Approximate values from a learned model for materials that may not exist:

SrSn2Te3 (P-3m1)
functional: ML-r²SCAN+rVV10
elastic tensor component C44: 36 GPa

tetragonal calcium manganese iron oxide (Ca3MnFe8O16) (P-4m2)
functional: ML-r²SCAN+U
elastic tensor component C44: 78 GPa